Estimated by a model fitted to DFT

We ran ML-r2SCAN+rVV10 on TmTl(110)/Nb3Si(110) and found that its W_sep is 2.91 J/m2.
When Fm-3m Ir2P(100) on Fd-3m PrPt2(100) is calculated with ML-r2SCAN+rVV10, the W_sep is 4.29 J/m2.
We ran ML-r2SCAN+rVV10 on Cu3Al(100)/Cu(100) and found that its W_sep is 3.19 J/m2.
We ran ML-r2SCAN+rVV10 on the RuAl(110)/LiTaO3(11−20) interface (remark: this method failed a lab check: a work of adhesion's change between two substrates) and found that its W_sep is 1.95 J/m2.
We ran ML-r2SCAN+rVV10 on BAs(110)/ZnRh2O4(110) and found that its W_sep is 2.51 J/m2.
When Ti2Se(100)/Ta5Si3(110) is calculated with ML-r2SCAN+rVV10, the W_sep is 3.43 J/m2.
When the Be(0001)/Ti-ended Ti2SC(0001) interface is calculated with ML-r2SCAN+rVV10 (remark: this method has passed no lab check, and failed one on pairs that react), the W_sep is 4.11 J/m2.
When HfSiS(001)/Ge(100) is calculated with ML-r2SCAN+rVV10 (remark: this method failed a lab check: work of separation), the W_sep is 0.76 J/m2.
When cubic TaN(100)/VTc(110) is calculated with ML-r2SCAN+rVV10, the W_sep is 3.88 J/m2.
When RbYS2(0001)/KAuO2(001) is calculated with ML-r2SCAN+rVV10, the W_sep is 0.02 J/m2.
We ran ML-r2SCAN+rVV10 on LiGa(111)/ThN(111) and found that its W_sep is 1.57 J/m2.
When the Zr(0001)/Cu2O(111) interface is calculated with ML-r2SCAN+rVV10 (remark: this method failed a lab check: a work of adhesion's change between two substrates), the W_sep is 4.49 J/m2.
We ran ML-r2SCAN+rVV10 on In(101)/BaSe(100) (remark: this method failed a lab check: work of separation) and found that its W_sep is 0.54 J/m2.
We ran ML-r2SCAN+rVV10 on RuAl(100)/Rb2SnCl6(111) (remark: this method failed a lab check: work of separation) and found that its W_sep is 1.41 J/m2.
We ran ML-r2SCAN+rVV10 on ScPt3(100)/Nb4O5(100) and found that its W_sep is 3.95 J/m2.
We ran ML-r2SCAN+rVV10 on YPt2(111)/Co2FeSi(111) and found that its W_sep is 3.63 J/m2.